| crystal | functional | remark | Schottky barrier Φn [eV] |
|---|---|---|---|
| RuZn3 in contact with 3C-SiC(001) | ML-r²SCAN with HSE06 band edges | this method failed a lab check | 0.52 |
| V3Ir in contact with SiGe(001) | ML-r²SCAN with HSE06 band edges | this method failed a lab check | 0.68 |